Estimated by a model fitted to DFT

Compound; Symmetry; Case; Method; Migration barrier [eV]
4H-carborundum; P63mc; tantalum–vacancy pair moving on the carbon sublattice, neutral; ML-r2SCAN meta-GGA; 4.58
Sc2O3; Ia-3; Cl migration by the vacancy mechanism, bixbyite, on O's site, paired with a vacancy of O, charge +1; ML-predicted r2SCAN meta-GGA; 3.57
ordered zinc blende In0.5Ga0.5As; P-4m2; iron hopping between interstitial positions, +3 charge state; ML-predicted HSE06 hybrid DFT; 0.86
hexagonal boron nitride; P63/mmc; iodine–vacancy pair moving on the nitrogen sublattice, +1 charge state; ML-estimated r2SCAN meta-GGA; 5.68
BeO; P63mc; C migration by the vacancy mechanism, wurtzite, on O's site, paired with a vacancy of O, charge 0; ML-predicted HSE06 hybrid DFT; 3.1
β-trisilicon tetranitride; P63/m; carbon–vacancy pair moving on the nitrogen sublattice, +2 charge state; ML-estimated HSE06 hybrid DFT; 4.08
bixbyite yttrium sesquioxide; Ia-3; hafnium hopping between interstitial positions, +4 charge state; estimated HSE06 hybrid DFT; 2.04
rutile titanium(IV) oxide; P42/mnm; cobalt hopping between interstitial positions, +2 charge state; ML-estimated r2SCAN meta-GGA; 0.9